## V₄SnSr₂O₉ in P4/mmm
ML-r²SCAN, from the Fermi surface results
average plasma frequency: 1.60 eV

## Co(0001)/Co2Si-structured Ni₂Si(101) stack
ML-r²SCAN+rVV10 results
remark: this method failed a lab check
separation work: 4.11 J/m2

## YCa₂SbO₆ in R3
ML-HSE results
ε∞: 3.48

## Tl₂Na₃CsCl₆ in C2/m
ML-r²SCAN+rVV10 results
E_f: -1.82 eV/atom

## NbMoC in Fdd2
ML-r²SCAN results
K0: 271 GPa

## Si/Al0.875Ga0.125As0.8125P0.1875 on Si0.25Ge0.75(110)
ML-HSE06+SOC results
remark: this method failed a lab check
band offset CBM(Al₀.₈₇₅Ga₀.₁₂₅As₀.₈₁₂₅P₀.₁₈₇₅) − CBM(Si): 0.40 eV

## Ge4SeO3 in P-1, (010) surface, from the bulk band edges
ML-r²SCAN+rVV10 results
ionization potential: 5.00 eV

## AlInS₃ in P6₁, zinc dopant on an indium site (ZnIn)
an ML model of the study of a defect (r²SCAN, against HSE06's band edges) results
remark: further charges may be stable
defect formation energy E_f (EF at midgap, most favorable chemical potentials): 0.55 eV

## SbPSe2S in P21/c
ML-HSE results
predicted bandgap energy: 2.04 eV

## NaFeF4 in C2/c
ML-r²SCAN+U results
mh: 8.7 mₑ

## Si₀.₇₁Y₀.₁₈Ti₀.₁₁O₁.₀₉₈N₀.₅₄₁ glass
ML-r²SCAN results
remark: a learned potential made the glass
formation energy per atom: -2.42 eV/atom

## Pnma SrHfO3(010) on Pm-3m NiAl(110)
ML-r²SCAN+rVV10 results
remark: this method failed a lab check
ideal work of separation (W_sep): 1.48 J/m2

## (Nb₂O₅)₀.₅₁(La₂O₃)₀.₂₄(Sc₂O₃)₀.₁₇₃(HfO₂)₀.₀₇₇ glass
ML-r²SCAN with HSE06's shift results
remark: a learned potential made the glass; this method failed a lab check
predicted Eg (Tauc): 4.48 eV

## GaZn₂CuSe₄ in I4̄2m, magnesium dopant on a copper site (MgCu)
ML-HSE results
remark: further charges may be stable
(0/+) donor level above the valence band: 1.80 eV

## Mg3TlZn6Sn4As2 in Pm
ML-HSE results
predicted bandgap energy: 0.00 eV

## largely disordered Re₃Ca in contact with Al₂O₃
ML-r²SCAN results
remark: a learned potential made the glass; this method failed a lab check
effective work function of the metal on the dielectric: 3.43 eV

## Ir₂Sc₂FeNa₃O₉ in R3m
ML-DD-r²SCANH with spin-orbit coupling results
predicted bandgap energy: 2.16 eV

## Cd in Pd at 550 K
ML-r²SCAN results
grain boundary segregation free energy: -0.15 eV

## InAs0.875P0.125/In0.3125Al0.1875Ga0.5P on GaAs(001)
ML-HSE06+SOC results
remark: this method failed a lab check
band offset CBM(In₀.₃₁₂₅Al₀.₁₈₇₅Ga₀.₅P) − CBM(InAs₀.₈₇₅P₀.₁₂₅): 0.81 eV

## InP/Cd₀.₃₇₅Mg₀.₆₂₅S₀.₇₅Se₀.₁₂₅Te₀.₁₂₅ interface, strained to InP (110)
ML-HSE06+SOC results
remark: this method failed a lab check
band offset VBM(InP) − VBM(Cd₀.₃₇₅Mg₀.₆₂₅S₀.₇₅Se₀.₁₂₅Te₀.₁₂₅): 0.80 eV

## La2GeI2 in R-3m
ML-r²SCAN and r²SCAN+rVV10 results
ε∞: 10.6

## Pm-3m Ni3Ge(111) on Pnnm OsP2(101)
ML-r²SCAN+rVV10 with HSE06 band edges results
remark: this method failed a lab check
barrier height ΦBn: 0.66 eV

## Hf₀.₈Ge₀.₂O₁.₈/WS₂ monolayer stack
ML-r²SCAN with hybrid band edges results
remark: a learned potential made the glass; this method failed a lab check
conduction-edge offset (Hf₀.₈Ge₀.₂O₁.₈ relative to WS₂): 1.68 eV

## NaCO₅P in C2/c
ML-r²SCAN results
predicted bandgap energy: 5.80 eV